Surrogate-model predictions

Pm-3m TmAu(111) on R-3 Y6WO12(10-11)
functional: ML-r²SCAN+rVV10
remark: this method failed a lab check: work of separation
work of separation: 2.42 J/m²

Ru$_2$Si(010)/ZrB$_{12}$(110)
functional: ML-r²SCAN+rVV10
work of separation: 4.93 J/m²

CuZn(110) on PbF2(110) (fluorite structure)
functional: ML-r²SCAN+rVV10
remark: this method failed a lab check: a work of adhesion's change between two substrates
work of separation: 0.46 J/m²

CaO(100)/rhombohedral LaAlO$_3$(01$\bar{1}$2)
functional: ML-r²SCAN+rVV10
work of separation: 0.83 J/m²